Calculated results with some random noise added

wurtzite AlN, complex of the C_N substitutional defect and a vacancy left by a missing N atom at nearest-neighbour separation by approximate HSE06 => binding energy of the 0 complex 0.61 eV
monoclinic ZrO2 (P21/c), complex of Ca at a Zr site and Y on the Zr site by approximate HSE06 => equilibrium binding energy at the conduction band's bottom -0.6 eV
bixbyite In2O3 (Ia-3), complex of F replacing an O atom and a H interstitial by approximate HSE06 => binding energy when E_F lies at mid-gap 0.12 eV
silicon, nearest-neighbour configuration of the Co interstitial and the C_Si substitutional defect by approximate HSE06 => Fermi-level-dependent binding energy at mid-gap -0.05 eV
HfO2 (Pca21), extra H atom between lattice sites and interstitial O side by side by approximate HSE06 => binding energy of the +1 complex 0.36 eV
zinc-blende SiGe, B at a Si site next to substitutional Ga on the Si sublattice, an ordered alloy by approximate HSE06 (remark: B_Si–Ga_Si(-2) can rearrange into a lower defect; B_Si(-1) can rearrange into a lower defect) => binding energy (positive if they attract) (Fermi level at the conduction band's bottom) -0.34 eV
rhombohedral LaAlO3, Mg_Al-V_Al complex by approximate HSE06 => binding energy (positive if they attract) (Fermi level at the conduction band's bottom) -0.77 eV
diamond (C), complex of Mg substituting for C and a single Sn atom replacing C at nearest-neighbour separation by approximate HSE06 => reaction energy gain for Mg_C(-2) + Sn_C(0) → Mg_C–Sn_C(-2) 0.87 eV
rutile SnO2 (P42/mnm), nearest-neighbour pair of a single Nb atom replacing Sn and the N-on-O substitution by approximate HSE06 => binding energy of the neutral pair 1.72 eV
quartz-type GeO2, nearest-neighbor pair of P at a Ge site and P at a Ge site by approximate HSE06 (remark: the host may rearrange around P_Ge–P_Ge(0); the host may rearrange around P_Ge(-1)) => binding energy evaluated at the conduction band's bottom 0.65 eV
4H-SiC, V_Si-O_i pair by approximate HSE06 (remark: v_Si–O_i can rearrange into a lower defect; v_Si can rearrange into a lower defect) => energy lowering upon pairing, v_Si(0) + O_i(+1) → v_Si–O_i(+1) 3.36 eV
β-Si3N4, Ti on the Si site beside Ge replacing a Si atom by approximate HSE06 (remark: Ge_Si–Ti_Si(-3) has rearranged away from the named sites; some electrons of Ge_Si–Ti_Si(-3) may be the host's own) => reaction energy gain for Ge_Si(-2) + Ti_Si(-1) → Ge_Si–Ti_Si(-3) -0.12 eV
2H-MoS2, nearest-neighbor pair of nitrogen on the sulfur site and a C_S substitution by approximate HSE06 => energy lowering upon pairing, C_S(0) + N_S(-1) → C_S–N_S(-1) 0.83 eV
zircon, ZrSiO4, vacancy of O next to interstitial H by approximate HSE06 => binding energy for v_O(-1) + H_i(-1) → v_O–H_i(-2) 1.1 eV
corundum (Al2O3), Hf_Al-V_O pair by approximate HSE06 => pair binding energy at total charge -2 3.12 eV
hexagonal La2O3, substitutional Zr on the La site in the first coordination shell of N on the O sublattice by approximate HSE06 (remark: the host may rearrange around N_O–Zr_La(+5); N_O–Zr_La(+5) may not be converged; N_O(+4) may not be converged) => stabilization energy of the pair in N_O(+4) + Zr_La(+1) → N_O–Zr_La(+5) 0.26 eV
zinc-blende GaAs, Cu on Ga's site next to Si on As's site by approximate HSE06 (remark: Cu_Ga–Si_As can rearrange into a lower defect) => neutral binding energy -0.44 eV
hafnon, HfSiO4, one H atom in an interstitial position next to substitutional B on the Si site by approximate HSE06 => neutral binding energy 6.19 eV
germanium, 1NN complex of the Sb_Ge substitutional defect with a vacant Ge site by approximate HSE06 => neutral complex dissociation energy 1.78 eV
alpha-SnO, complex of a vacant O site and a H_i interstitial by approximate HSE06 (remark: the atom fills the vacancy) => binding energy (attraction positive) for v_O(0) + H_i(+1) → v_O–H_i(+1) 1.65 eV
zinc-blende CdTe, Cd vacancy immediately neighbouring the I-on-Te substitution by approximate HSE06 => binding energy associated with I_Te(+1) + v_Cd(0) → I_Te–v_Cd(+1) 0.38 eV
rock-salt MgO, nearest-neighbor pair of a H atom at an interstitial site and substitutional Ga on the Mg sublattice by approximate HSE06 => binding energy in the neutral charge state 3.15 eV
beta-Ga2O3, nearest-neighbour configuration of the O monovacancy and S substituting for O by approximate HSE06 => energy gain upon S_O(0) + v_O(0) → S_O–v_O(0) 0.18 eV
CuAu-type InGaAs2, hydrogen atom at an interstitial site beside a hydrogen atom at an interstitial site, an ordered alloy by approximate HSE06 => energy released by the reaction H_i(+1) + H_i(+1) + 2 e⁻ → H_i–H_i(0) 1.14 eV
wurtzite ZnO, nearest-neighbor pair of a Na_Zn substitution and Al substituting for Zn by approximate HSE06 (remark: a level of Na_Zn may be missing) => binding energy with pair and constituents neutral 3.81 eV
crystalline InGaZnO4, with Ga and Zn ordered in rows, complex of Mg replacing a Zn atom and the Zn vacancy by approximate HSE06 => fixed-charge binding energy for Mg_Zn(0) + v_Zn(-2) → Mg_Zn–v_Zn(-2) 0.03 eV
α-quartz SiO2, nearest-neighbor pair of a H interstitial and C substituting for O by approximate HSE06 => pair binding energy at total charge -1 4.52 eV
2H-WSe2, Cl-on-Se substitution in the first coordination shell of interstitial H by approximate HSE06 => binding energy (positive if they attract) (Cl_Se(+1) + H_i(+1) → Cl_Se–H_i(+2)) -0.35 eV
zinc-blende GaP (F-43m), N_P-Si_Ga pair by approximate HSE06 => pair binding energy (N_P(0) + Si_Ga(+1) → N_P–Si_Ga(+1)) -0.11 eV
wurtzite GaN (P63mc), Ca on Ga's site next to interstitial F by approximate HSE06 (remark: Ca_Ga–F_i can rearrange into a lower defect; F_i can rearrange into a lower defect) => fixed-charge binding energy for Ca_Ga(-1) + F_i(0) → Ca_Ga–F_i(-1) 0.97 eV